{"compound": "Sc2Pt2In3Al", "space_group": "Cm, No. 8", "method": "ML-DFT-r2SCAN", "volume-normalised absorption cross-section of a small spherical particle in water over 700–1350 nm [μm²/μm³]": 5.0}